Estimates for ideal, clean interfaces

Task: estimate the ML-predicted r2SCAN+rVV10 result for the AgMg(110)/rhombohedral oxyfluoride-structured YOF(0001) interface (remark: this method failed a lab check: a work of adhesion's change between two substrates).
Answer: interface separation energy 0.59 J/m^2

Q: What does ML-predicted r2SCAN+rVV10 give for P-4m2 HgCdTe2(100) [zincblende (110)] on I4/mmm OsAl2(110)?
A: The work of separation per unit area is 1.51 J/m^2.

Task: estimate the ML-predicted r2SCAN+rVV10 result for a NiAs-type RhTe(10-10)/orthorhombic RuP2(101) junction (remark: this method failed a lab check: work of separation).
Answer: work of separation per unit area 1.46 J/m^2

Q: What does ML-predicted r2SCAN+rVV10 give for a cubic TiN(100)/cubic HfPdSn(100) junction (remark: this method failed a lab check: work of separation)?
A: The work of separation per unit area is 1.35 J/m^2.

Task: estimate the ML-predicted r2SCAN+rVV10 result for a rhombohedral RbSmS2(0001)/trigonal La2O2S(0001) junction.
Answer: work of separation per unit area 0.22 J/m^2

Q: What does ML-predicted r2SCAN+rVV10 give for the Rh(111)/Si-terminated 312 MAX-structured Ti3SiC2(0001) interface (remark: this method has passed no lab check, and failed one on pairs that react)?
A: The interface separation energy is 5.24 J/m^2.

Task: estimate the ML-predicted r2SCAN+rVV10 result for a fcc Co(100)/monoclinic TiO(20-1) junction.
Answer: work of separation per unit area 3.43 J/m^2

Q: What does ML-predicted r2SCAN+rVV10 give for P63/mmc Ti2GaN(0001) on I41/amd Sn(100)?
A: The work of separation per unit area is 3.33 J/m^2.

Task: estimate the ML-predicted r2SCAN+rVV10 result for an orthorhombic AuSn4(110)/fcc Au(100) junction.
Answer: work of separation per unit area 1.83 J/m^2

Task: estimate the ML-predicted r2SCAN+rVV10 result for a β′-NbRu(110)/γ′-Cu3Al(021) junction.
Answer: work of separation per unit area 3.95 J/m^2

Task: estimate the ML-predicted r2SCAN+rVV10 result for a bcc Nb(100)/rhombohedral Ni3C(10-14) junction.
Answer: work of separation per unit area 4.97 J/m^2

Q: What does ML-predicted r2SCAN+rVV10 give for P63/mmc Ti3Al(10-10) on F-43m InAs(110) (remark: this method failed a lab check: work of separation)?
A: The work of separation per unit area is 2.34 J/m^2.

Q: What does ML-predicted r2SCAN+rVV10 give for a trigonal IrGe4(10-11)/cubic ZrN(100) junction?
A: The work of separation per unit area is 1.94 J/m^2.

Task: estimate the ML-predicted r2SCAN+rVV10 result for a trigonal SrMg2Sb2(0001)/rhombohedral MgB9N(0001) junction.
Answer: work of separation per unit area 1.01 J/m^2

Q: What does ML-predicted r2SCAN+rVV10 give for a hexagonal Ti2InN(10-10)/fcc Cu(100) junction?
A: The work of separation per unit area is 1.89 J/m^2.

Task: estimate the ML-predicted r2SCAN+rVV10 result for P-3m1 Cs2PtC2(11-20) on Pnma SrCO3(101).
Answer: work of separation per unit area 0.6 J/m^2

Q: What does ML-predicted r2SCAN+rVV10 give for a cubic ZrO2(111)/rhombohedral RbNdS2(0001) junction?
A: The work of separation per unit area is 0.2 J/m^2.

Q: What does ML-predicted r2SCAN+rVV10 give for a hexagonal Ru(0001)/hexagonal K3As(10-11) junction (remark: this method failed a lab check: work of separation)?
A: The work of separation per unit area is 1.45 J/m^2.

Task: estimate the ML-predicted r2SCAN+rVV10 result for an orthorhombic CoGe2(110)/B2 PrMg(110) junction.
Answer: work of separation per unit area 2.86 J/m^2

Q: What does ML-predicted r2SCAN+rVV10 give for P6/mmm ZrB2(0001) on Fd-3m ScNi2(111)?
A: The work of separation per unit area is 5.08 J/m^2.

Task: estimate the ML-predicted r2SCAN+rVV10 result for Pm-3m TiRe(110) on R-3c Cr2O3(01-12) (remark: this method failed a lab check: work of separation).
Answer: work of separation per unit area 3.33 J/m^2

Q: What does ML-predicted r2SCAN+rVV10 give for Cmcm VB(111) on Pm-3m CoGa(110)?
A: The work of separation per unit area is 3.78 J/m^2.

Task: estimate the ML-predicted r2SCAN+rVV10 result for a hexagonal Mn5Ge3(10-10)/orthorhombic CoB(001) junction.
Answer: work of separation per unit area 3.28 J/m^2

Q: What does ML-predicted r2SCAN+rVV10 give for a C40 NbGe2(0001)/orthorhombic Ca2Ge(100) junction (remark: this method failed a lab check: work of separation)?
A: The work of separation per unit area is 1.52 J/m^2.